Surrogate-model predictions

{"compound": "wurtzite ZnO", "system": "nearest-neighbor pair of a Sb atom occupying a Zn site and As at an O site", "method": "surrogate HSE06", "binding energy (positive if they attract) (Fermi level at the valence band's top) [eV]": -0.59}
{"compound": "zinc-blende ZnS", "system": "C on the S site beside C on the S site", "method": "ML-estimated HSE06", "remark": "shallow levels aren't counted", "-1/-2 ionization level above the VBM [eV]": 1.87}